Estimated by a model fitted to DFT

estimated r²SCAN+rVV10 predicts that Pm-3m LiTl(110) on Cmcm Nb2B3(111) has an ideal work of separation (W_sep) of 2.01 J/m2.
estimated r²SCAN+rVV10 predicts that Y₅Si₃ (0001) (P6₃/mcm) deposited on IrGe (101) (Pnma) has an ideal work of separation (W_sep) of 3.45 J/m2.
estimated r²SCAN+rVV10 gives Ni (111) deposited on SnO2-terminated BaSnO₃ (001) (remark: this method failed a lab check: a work of adhesion's change between two substrates) a separation work of 2.02 J/m2.
estimated r²SCAN+rVV10 gives Sr₂Ru₃O₁₀ (10-1) (C2/m) deposited on CrB₄ (100) (Pnnm) an ideal work of separation (W_sep) of 4.42 J/m2.
estimated r²SCAN+rVV10 gives Rb₂PbCl₆ (110) (Fm-3m) deposited on CaPtO₃ (110) (Cmcm) an ideal work of separation (W_sep) of 1.05 J/m2.
estimated r²SCAN+rVV10 predicts that LaCuO₃ (11-20) (R-3c) deposited on YScO₃ (100) (Pnma) (remark: this method failed a lab check: work of separation) has an ideal work of separation (W_sep) of 2.66 J/m2.
estimated r²SCAN+rVV10 predicts that CaGeN₂ (110) (I-42d) deposited on InSe (0001) (R3m) has an ideal work of separation (W_sep) of 0.39 J/m2.
estimated r²SCAN+rVV10 gives P42/mnm ZnSb2O6(101) on R-3c GaF3(01-12) an ideal work of separation (W_sep) of 1.58 J/m2.
estimated r²SCAN+rVV10 gives CoAl(110) on Ca-ended CaSnO3(010) (orthorhombic perovskite structure) (remark: this method failed a lab check: a work of adhesion's change between two substrates) a separation work of 1.15 J/m2.
estimated r²SCAN+rVV10 gives Ta(110) on C-ended WC(0001) (tungsten carbide structure) (remark: this method has passed no lab check, and failed one on pairs that react) a separation work of 8.33 J/m2.
estimated r²SCAN+rVV10 predicts that Zr (0001) (P6₃/mmc) deposited on Nb₃B₂ (111) (P4/mbm) has an ideal work of separation (W_sep) of 4.43 J/m2.
estimated r²SCAN+rVV10 predicts that AlP (100) (F-43m) deposited on BaO₂ (001) (I4/mmm) has an ideal work of separation (W_sep) of 1.34 J/m2.
estimated r²SCAN+rVV10 predicts that P6/mmm NdGa2(10-12) on I4/mmm In(101) has an ideal work of separation (W_sep) of 1.68 J/m2.
estimated r²SCAN+rVV10 gives Au (100) (Fm-3m) deposited on BeS (110) (F-43m) (remark: this method failed a lab check: work of separation) an ideal work of separation (W_sep) of 0.75 J/m2.
estimated r²SCAN+rVV10 predicts that MoO₂ (100) (P4₂/mnm) deposited on Pd₂Si (0001) (P-62m) has an ideal work of separation (W_sep) of 1.37 J/m2.
estimated r²SCAN+rVV10 gives Bi (01-15) (R-3m) deposited on SrNb₄O₆ (001) (P4/mmm) an ideal work of separation (W_sep) of 0.79 J/m2.
estimated r²SCAN+rVV10 gives RhTe (10-11) (P6₃/mmc) deposited on Pr₂O₃ (0001) (P-3m1) (remark: this method failed a lab check: work of separation) an ideal work of separation (W_sep) of 1.08 J/m2.
estimated r²SCAN+rVV10 predicts that F-43m InAs(110) on R-3m RbTbS2(10-14) has an ideal work of separation (W_sep) of 0.47 J/m2.
estimated r²SCAN+rVV10 gives CaHBr (001) (P4/nmm) deposited on AgCl (100) (Fm-3m) an ideal work of separation (W_sep) of 0.46 J/m2.
estimated r²SCAN+rVV10 gives Cs₂P₃ (001) (Fmmm) deposited on MoTe₂ (0001) (P6₃/mmc) an ideal work of separation (W_sep) of 0.24 J/m2.
estimated r²SCAN+rVV10 predicts that Pd (001) deposited on NiGe (210) (remark: this method has passed no lab check, and failed one on pairs that react) has a separation work of 3.45 J/m2.
estimated r²SCAN+rVV10 predicts that PrPt₂ (100) (Fd-3m) deposited on LiF (100) (Fm-3m) (remark: this method failed a lab check: work of separation) has an ideal work of separation (W_sep) of 0.62 J/m2.
estimated r²SCAN+rVV10 predicts that ScAlN₂ (110) (Pmc2₁) [wurtzite (10-10)] deposited on AgBr (100) (Fm-3m) has an ideal work of separation (W_sep) of 1.08 J/m2.
estimated r²SCAN+rVV10 gives Cu (110) (Fm-3m) deposited on K₂SnCl₆ (110) (Fm-3m) (remark: this method failed a lab check: work of separation) an ideal work of separation (W_sep) of 1.01 J/m2.
estimated r²SCAN+rVV10 predicts that Na(110) on TaSi2(10−11) (C40 structure) (remark: this method has passed no lab check, and failed one on pairs that react) has a separation work of 1.27 J/m2.
estimated r²SCAN+rVV10 predicts that MgAu (110) (Pm-3m) deposited on ScCl₃ (0001) (R-3) (remark: this method failed a lab check: work of separation) has an ideal work of separation (W_sep) of 0.27 J/m2.
estimated r²SCAN+rVV10 predicts that P63/mmc Ru(10-10) on P63/mmc Sr(0001) has an ideal work of separation (W_sep) of 2.73 J/m2.
estimated r²SCAN+rVV10 predicts that TmOI (001) (P4/nmm) deposited on Sr₂NBr (10-14) (R-3m) has an ideal work of separation (W_sep) of 0.4 J/m2.
estimated r²SCAN+rVV10 gives LaLuO₃ (100) (Pnma) deposited on RbHoO₂ (0001) (R-3m) an ideal work of separation (W_sep) of 0.3 J/m2.
estimated r²SCAN+rVV10 gives WC (10-11) (P-6m2) deposited on Hf₃Si₂ (110) (P4/mbm) an ideal work of separation (W_sep) of 4.44 J/m2.
estimated r²SCAN+rVV10 predicts that ScAl₃N₄ (010) (Cm) [wurtzite (11-20)] deposited on Rb₂Se (111) (Fm-3m) has an ideal work of separation (W_sep) of 0.53 J/m2.
estimated r²SCAN+rVV10 gives YGe (001) (Cmcm) deposited on HfO₂ (100) (P4₂/nmc) (remark: this method failed a lab check: work of separation) an ideal work of separation (W_sep) of 1.8 J/m2.